# ML estimates for materials that may not exist (not simulated directly)

formula; method; remark; electron barrier [eV]
HfSe2 monolayer in contact with IrO2 (110); ML-r2SCAN+rVV10 with HSE06 band edges; this method failed a lab check; 0.87